{"formula": "Sr2Zn2O2SeS", "sg": "P3m1", "case": "Sm on Sr's site", "xc": "ML-r²SCAN with HSE06 band edges", "remark": "further charges may be stable; 4f levels left out", "(1+/0) level relative to the valence band maximum [eV]": 3.1}
{"formula": "Li14Cd2O9", "sg": "P-3", "case": "Mg on Li's site", "xc": "ML-hybrid DFT (HSE06)", "remark": "further charges may be stable", "(1+/0) level relative to the valence band maximum [eV]": 4.2}
{"formula": "AgBe₂GaSe₄ (silver beryllium gallium selenide)", "sg": "I4̄2m", "case": "beryllium-on-gallium antisite (Be_Ga)", "xc": "ML-hybrid DFT (HSE06)", "remark": "further charges may be stable", "(1+/0) level relative to the valence band maximum [eV]": 0.0}
{"formula": "As2 Pt1 Si3", "sg": "P1", "case": "lithium at an interstitial site (Liᵢ)", "xc": "ML-hybrid DFT (HSE06)", "remark": "further charges may be stable", "(1+/0) level relative to the valence band maximum [eV]": 0.7}
{"formula": "Zn2Sn2As3P", "sg": "C2", "case": "Sm on Zn's site", "xc": "ML-r²SCAN+rVV10 with HSE06 band edges", "remark": "further charges may be stable; 4f levels left out", "(1+/0) level relative to the valence band maximum [eV]": 1.0}
{"formula": "fluorite calcium fluoride", "case": "calcium-site erbium (Er_Ca)", "xc": "ML-DD-RSH-CAM", "remark": "further charges may be stable; 4f levels left out", "(1+/0) level relative to the valence band maximum [eV]": 9.0}
{"formula": "Ba₂SrZr₂O₇ (barium strontium zirconium oxide)", "sg": "I4/mmm", "case": "oxygen vacancy defect (Vac_O)", "xc": "ML-hybrid DFT (HSE06)", "remark": "further charges may be stable", "(1+/0) level relative to the valence band maximum [eV]": 4.3}
{"formula": "silver metavanadate", "sg": "Cm", "case": "vanadium-site tungsten (W_V)", "xc": "ML-r²SCAN with HSE06 band edges", "remark": "further charges may be stable", "(1+/0) level relative to the valence band maximum [eV]": 2.1}
{"formula": "In2 Mo1 O10 Te2", "sg": "P2₁/c", "case": "oxygen-site palladium (Pd_O)", "xc": "ML-hybrid DFT (HSE06)", "remark": "further charges may be stable", "(1+/0) level relative to the valence band maximum [eV]": 2.3}
{"formula": "BaMg₂N₂ (barium magnesium nitride)", "sg": "P3̄m1", "case": "barium-site potassium (K_Ba)", "xc": "ML-hybrid DFT (HSE06)", "remark": "further charges may be stable", "(1+/0) level relative to the valence band maximum [eV]": 0.0}
{"formula": "InGa7N8", "sg": "Cm", "case": "C on N's site", "xc": "ML-hybrid DFT (HSE06)", "remark": "further charges may be stable", "(1+/0) level relative to the valence band maximum [eV]": 0.2}
{"formula": "Tl2HfO3", "sg": "P21/m", "case": "O vacancy", "xc": "ML-hybrid DFT (HSE06)", "remark": "further charges may be stable", "(1+/0) level relative to the valence band maximum [eV]": 1.6}
{"formula": "In₆WO₁₂ (indium tungsten oxide)", "sg": "R3̄", "case": "hydrogen at an interstitial site (Hᵢ)", "xc": "ML-r²SCAN with HSE06 band edges", "remark": "further charges may be stable", "(1+/0) level relative to the valence band maximum [eV]": 3.6}
{"formula": "monoclinic strontium aluminate", "case": "aluminum-site gold (Au_Al)", "xc": "ML-hybrid DFT (HSE06)", "remark": "further charges may be stable", "(1+/0) level relative to the valence band maximum [eV]": 1.5}
{"formula": "tungsten disulfide", "sg": "R3m", "case": "sulfur-site hydrogen (H_S)", "xc": "ML-r²SCAN+rVV10 with HSE06 band edges", "remark": "further charges may be stable", "(1+/0) level relative to the valence band maximum [eV]": 0.6}
{"formula": "GaAlP2", "sg": "P-4m2", "case": "Ge on Ga's site", "xc": "ML-hybrid DFT (HSE06)", "remark": "further charges may be stable", "(1+/0) level relative to the valence band maximum [eV]": 2.2}